ML estimates

formula	symmetry	system	method	result
(010) LiAg<sub>7</sub>Hf<sub>4</sub>(PO<sub>4</sub>)<sub>8</sub> surface	P1, no. 1	-	ML-r2SCAN+rVV10	VBM depth below vacuum 6.28 eV
Ti11MoSi6	Pmc21	-	ML-r²SCAN	E<sub>form</sub> -0.70 eV atom⁻¹
Ni<sub>3</sub>La	P4<sub>2</sub>/mmc, no. 131	-	ML-PBEsol	ρ(300 K) 38.7 μΩ cm
Pb12H9O3PSe	R3c	-	ML-HSE06	estimated band gap 1.49 eV
Ag (111)/1L WS<sub>2</sub>	-	-	ML-r2SCAN+rVV10	work per unit area to rigidly separate the interface 0.63 J m⁻²
dicalcium stannate	P4<sub>2</sub>/ncm, no. 138	temperature: 300	ML-r²SCAN	direction-averaged phonon thermal conductivity of the isotopically pure crystal at room temperature from the Boltzmann transport equation with r2SCAN 4.4 W/(m·K)
(10-1) double perovskite Ca<sub>2</sub>FeTaO<sub>6</sub> surface	-	from the bulk band edges	ML-HSE06	VBM depth below vacuum 7.24 eV
Ni21AsB20	Pm-3m	-	ML-r²SCAN	rigidity modulus 86 GPa